crystal & symmetry & case & functional & remark & transition level above valence band (0/-1) [eV] \\
\hline
CaTi2O5 & Pbam & titanium-site aluminum & ML-HSE06 & further charges may be stable & 0.92 \\
Ga2SbSe4 & P4/nnc & interstitial H & ML-DD-RSH-CAM & further charges may be stable & 1.64 \\
ZrI2 & P21/m & S on I's site & ML-HSE06 & further charges may be stable & 0.51 \\
C28H16Cu2FeAs12 & P-1 & hydrogen monovacancy & ML-HSE06 & further charges may be stable & 1.46 \\
La3AlO6 & Cmc2_1 & aluminum-site magnesium & ML-DD-RSH-CAM & further charges may be stable & 1.91 \\
GeNTe & Cm & interstitial N & ML-HSE06 & further charges may be stable & 0.48 \\
SrCu2Si2O7 & Pmn21 & F on O's site & ML-HSE06 & further charges may be stable & 3.47 \\
CaIr2P2 & P3221 & S on P's site & ML-HSE06 & further charges may be stable & 0.57 \\
K4HgAs2 & R-3m & interstitial As & ML-HSE06 & further charges may be stable & 1.00 \\
K2HfSe3 & P21/m & La on Hf's site & ML-r2SCAN+rVV10 with HSE06 band edges & further charges may be stable & 0.33 \\
KCu3Te2 & C2/m & interstitial H & ML-HSE06 & further charges may be stable & 0.29 \\
Cu3TaTe4 & P-43m & W on Ta's site & ML-DD-RSH-CAM & further charges may be stable & 1.57 \\
Mg2SiSe4 & Pnma & Se on Si's site & ML-DD-RSH-CAM & further charges may be stable & 2.11 \\
BeZnS2 & Pna2_1 & zinc-site lithium & ML-r2SCAN with HSE06 band edges & further charges may be stable & 0.46 \\
Al3Zn2CdAs3S3 & R3c & aluminum-site magnesium & ML-r2SCAN with HSE06 band edges & further charges may be stable & 0.24 \\
CaS & Fm-3m & Ca vacancy & ML-PBE0 & further charges may be stable & 0.75 \\
silicon diphosphate (SiP2O7) & P6_3/m & oxygen-site carbon & ML-HSE06 & further charges may be stable & 4.43 \\
Cu3P4S3Br3 & Pnma & bromine-site selenium & ML-r2SCAN with HSE06 band edges & further charges may be stable & 1.32 \\
YInS3O12 & C2/c & oxygen self-interstitial & ML-HSE06 & further charges may be stable & 3.27 \\
copper metagermanate (CuGeO3) & Pmma & copper monovacancy & ML-r2SCAN+rVV10 with HSE06 band edges & further charges may be stable & 1.69 \\
CdGa4As4S & R3m & gallium-site iron & ML-HSE06 & further charges may be stable & 0.40 \\
Sn3GeS8 & R-3m & F on S's site & ML-HSE06 & further charges may be stable & 1.80 \\
MgF2 & P42/mnm & Li on Mg's site & ML-HSE06 & further charges may be stable & 1.35 \\
Cu6NbVTe8 & P-42m & niobium-site iron & ML-r2SCAN+rVV10 with HSE06 band edges & further charges may be stable & 0.62 \\
Mg3In2Si3O12 & Ia-3d & antisite magnesium on the indium sublattice & ML-HSE06 & further charges may be stable & 0.71 \\
CaCuSF & P4/nmm & copper monovacancy & ML-DD-RSH-CAM & further charges may be stable & 0.18 \\
Ge3P4 & Fd-3m & phosphorus monovacancy & ML-r2SCAN with HSE06 band edges & further charges may be stable & 0.43 \\
Ba2CaO3 & P-3m1 & calcium monovacancy & ML-HSE06 & further charges may be stable & 0.63 \\
indium monoantimonide (InSb) & P6_3mc & antimony-site tin & ML-HSE06 & further charges may be stable & 0.03 \\
Sr4Ca3MgSc8O20 & C2/m & Sr on Sc's site & ML-r2SCAN with HSE06 band edges & further charges may be stable & 0.98 \\
KBeB3O6 & C2221 & B on Be's site & ML-r2SCAN with HSE06 band edges & further charges may be stable & 5.89 \\
Ba3Sr8CaAs8 & P-1 & As vacancy & ML-r2SCAN+rVV10 with HSE06 band edges & further charges may be stable & 1.81 \\